The following values are all machine-learning estimates of the named functional's results, rather than calculations or measurements. Some random noise has been added.

In the ML-estimated r2SCAN description of the S-on-Si substitution at the interface of NbGe2 (CrSi2 type) on Si(111) (remark: an idealized interface), the dopant segregation energy (best interface site relative to the semiconductor interior, negative if the interface is preferred) is -2.6 eV.
When the H interstitial at the interface between Y0.6B0.4O1.5 and Si(001) (remark: an idealized interface; a learned potential made the glass) is treated with ML-estimated r2SCAN, the best-site segregation energy is -0.7 eV.
Next is interstitial Mo in the interfacial region of Si0.9Ge0.1O2/Si(001) (remark: an idealized interface; a learned potential made the glass), where ML-estimated r2SCAN puts the dopant segregation energy (positive if the dopant prefers the semiconductor interior to every interface site) at -0.8 eV.
When one Te atom in place of a host Ge atom in the interfacial region of NiSi2/Ge(001) (remark: an idealized interface) is treated with ML-estimated r2SCAN, the dopant segregation energy (best interface site relative to the semiconductor interior, negative if the interface is preferred) is about -1.87 eV.
Entry for substitutional Sb on the Ge site sitting between the Y3Si5 film and the Ge(110) surface (remark: an idealized interface): ML-estimated r2SCAN segregation energy (final minus initial energy as the dopant leaves the semiconductor interior for the best interface site) = -1.5 eV.
Note on Ti (hcp) on SiGe(001) with a single Li interstitial at the interface (remark: an idealized interface): segregation energy per atom (most stable interface position minus a position inside the semiconductor) with ML-estimated r2SCAN is about -1.0 eV.
For the Ni3Si/Ge(111) heterointerface hosting one In atom in place of a host Ge atom (remark: an idealized interface), ML-estimated r2SCAN gives the segregation energy (dopant energy at the best interface site minus that inside the semiconductor) as -1.0 eV.
The ML-estimated r2SCAN prediction for the segregation energy (best interface site versus semiconductor bulk, negative values favour pile-up) of one Na atom in an interstitial position in the interfacial region of Rh2P/SiGe(110) (remark: an idealized interface) is -1.0 eV.
